Within ML-DFT (r2SCAN), Ge₂IrNi₂Zr (P-6m2) is found to have an electrical resistivity at 300 K of 40.9 μΩ-cm.
FeO₆SeY (P-31c) was studied in ML-hybrid DFT (HSE06), where its electronic dielectric constant equals 4.09.